These calculated values have been blurred a little, so none is exact.

In the approximate r2SCAN (Ansatz, unrelaxed, k points: 4) description of substitutional P on Si site 1 (2 Ti, 1 Ge and 3 Si neighbors) in plane 1 of the amorphous Ti0.50(Si,Ge)0.50/Si0.5Ge0.5 interface (sample 4), the segregation energy with respect to a bulk site is about -0.81 eV.
In approximate r2SCAN meta-GGA, the upper bound for the barrier height of long-range 3-D migration associated with V_{Ti}-mediated Sn_{Ti} diffusion in hcp titanium is 0.9 eV.
The approximate r2SCAN meta-GGA result for the vacancy formation energy of V_{Ir}-mediated In_{Ir} diffusion in fcc iridium is 1.57 eV.
According to approximate HSE06 hybrid DFT, the complex binding energy (neutral defects, > 0 is attractive) for a defect pair of a Ga substitutional on Ti and a Ga substitutional on Ti (GaTi–GaTi) in rutile titanium dioxide (remark: sensitive to the host's soft mode; Ga_Ti–Ga_Ti can rearrange into a lower defect) equals 0.27 eV.
Within approximate r2SCAN+rVV10, the interfacial work of separation for a film of ferroelectric orthorhombic HfO2(100) on orthorhombic Sr3GeO(010) comes to 1.34 J m⁻².
With exchange and correlation described by approximate r2SCAN meta-GGA, the segregation energy from bulk GaAs for Li as an interstitial at the interface of GaAs on Ge(110) (1.46×10¹⁴ per cm²) is -0.1 eV.
